Estimated by a model fitted to DFT

ML-estimated r²SCAN+rVV10 run on P6₃/m Nb₃S₄(10-10) on a P6₂22 NbGe₂(10-10) substrate finished: interfacial work of separation = 2.3 J/m^2
ML-estimated r²SCAN+rVV10 run on P-3m1 Nd₂O₂Se(01-11) on an I-42d CuGaS₂(101) substrate finished: interfacial work of separation = 0.66 J/m^2
ML-estimated r²SCAN+rVV10 run on I4/mmm NbGa₃(101) on a P-6m2 ZrTe(10-10) substrate finished: interfacial work of separation = 1.02 J/m^2
ML-estimated r²SCAN+rVV10 run on Fm-3m LaH₂(110) on a Pnma SrSnO₃(001) substrate (remark: this method failed a lab check: work of separation) finished: interfacial work of separation = 2.36 J/m^2
ML-estimated r²SCAN+rVV10 run on Hf(0001) on Ta2Si(112) (CuAl2 structure) (remark: this method has passed no lab check, and failed one on pairs that react) finished: interfacial work of separation = 4.31 J/m^2
ML-estimated r²SCAN+rVV10 run on La(111) on ScPO4(100) (zircon structure) (remark: this method failed a lab check: a work of adhesion's change between two substrates) finished: interfacial work of separation = 1.19 J/m^2
ML-estimated r²SCAN+rVV10 run on Fm-3m LaS(100) on a F-43m LiAlGe(110) substrate (remark: this method failed a lab check: work of separation) finished: interfacial work of separation = 1.16 J/m^2
ML-estimated r²SCAN+rVV10 run on R-3m BaGeF₆(11-20) on a Pnnm PtO₂(110) substrate finished: interfacial work of separation = 0.93 J/m^2
ML-estimated r²SCAN+rVV10 run on P6/mmm HfB₂(0001) on a Fm-3m PbF₂(111) substrate (remark: this method failed a lab check: work of separation) finished: interfacial work of separation = 2.32 J/m^2
ML-estimated r²SCAN+rVV10 run on P42/mnm MoO2(101) on P21/m HfSe3(001) (remark: this method failed a lab check: work of separation) finished: interfacial work of separation = 0.79 J/m^2
ML-estimated r²SCAN+rVV10 run on Fm-3m ScB₁₂(100) on a Pm-3m Sr₃BiN(100) substrate (remark: this method failed a lab check: work of separation) finished: interfacial work of separation = 2.05 J/m^2
ML-estimated r²SCAN+rVV10 run on P63/mmc AuSn(10-11) on Pm-3m Pd3Sn(110) finished: interfacial work of separation = 2.58 J/m^2
ML-estimated r²SCAN+rVV10 run on P4/nmm PbClF(001) on F-43m InP(110) finished: interfacial work of separation = 0.41 J/m^2
ML-estimated r²SCAN+rVV10 run on F-43m CuBr(110) on a Pnma LaScO₃(001) substrate finished: interfacial work of separation = 1.02 J/m^2
ML-estimated r²SCAN+rVV10 run on Pm-3m TmAu(100) on an I4/mmm K₂MgH₄(001) substrate (remark: this method failed a lab check: work of separation) finished: interfacial work of separation = 0.68 J/m^2
ML-estimated r²SCAN+rVV10 run on P42/mnm RuO2(110) on Fm-3m PbS(110) (remark: this method failed a lab check: work of separation) finished: interfacial work of separation = 0.87 J/m^2
ML-estimated r²SCAN+rVV10 run on P4/nmm CaHBr(001) on a Pnma Sb₂S₃(101) substrate finished: interfacial work of separation = 0.2 J/m^2
ML-estimated r²SCAN+rVV10 run on Fm-3m Pd(111) on Fm-3m NaCl(110) (remark: this method failed a lab check: work of separation) finished: interfacial work of separation = 0.73 J/m^2
ML-estimated r²SCAN+rVV10 run on Pnnm NiSb₂(101) on a R-3m BaTiF₆(11-20) substrate (remark: this method failed a lab check: work of separation) finished: interfacial work of separation = 0.25 J/m^2
ML-estimated r²SCAN+rVV10 run on I4/mmm Pt₂Si(101) on a Pm-3m TiRu(100) substrate finished: interfacial work of separation = 4.12 J/m^2
ML-estimated r²SCAN+rVV10 run on P6322 Ni3N(0001) on Fm-3m HfO2(111) (remark: this method failed a lab check: work of separation) finished: interfacial work of separation = 1.58 J/m^2
ML-estimated r²SCAN+rVV10 run on P2₁/m ZrTe₃(001) on a F-43m GaAs(110) substrate (remark: this method failed a lab check: work of separation) finished: interfacial work of separation = 0.4 J/m^2
ML-estimated r²SCAN+rVV10 run on P6₃/mmc Co(10-10) on a Pnma CuSbS₂(001) substrate (remark: this method failed a lab check: work of separation) finished: interfacial work of separation = 1.99 J/m^2
ML-estimated r²SCAN+rVV10 run on P-31c Ti6O(0001) on P63/mmc Zr(0001) finished: interfacial work of separation = 4.02 J/m^2
ML-estimated r²SCAN+rVV10 run on I4/mcm Ta₂Si(112) on a Fm-3m Ca(111) substrate finished: interfacial work of separation = 2.21 J/m^2
ML-estimated r²SCAN+rVV10 run on P63/mcm Mn5Ge3(10-10) on P6/mmm ZrB2(10-11) finished: interfacial work of separation = 2.79 J/m^2
ML-estimated r²SCAN+rVV10 run on C2/c Cu6Sn5(110) on P6/mmm YCo5(0001) finished: interfacial work of separation = 3.19 J/m^2
ML-estimated r²SCAN+rVV10 run on P2₁/c Ba₃As₁₄(010) on a C2/m HgCdO₂(100) substrate finished: interfacial work of separation = 0.54 J/m^2
ML-estimated r²SCAN+rVV10 run on F-43m LiAlSi(110) on a F-43m GaAs(110) substrate finished: interfacial work of separation = 1.92 J/m^2
ML-estimated r²SCAN+rVV10 run on P-31c Ti₆O(0001) on a F-43m InAs(110) substrate (remark: this method failed a lab check: work of separation) finished: interfacial work of separation = 2.49 J/m^2
ML-estimated r²SCAN+rVV10 run on Fm-3m K2S(111) on Fm-3m ThO2(111) finished: interfacial work of separation = 0.26 J/m^2
ML-estimated r²SCAN+rVV10 run on P6₃/mmc Ta₃AlC₂(0001) on a Cmcm ZrSi₂(010) substrate finished: interfacial work of separation = 5.41 J/m^2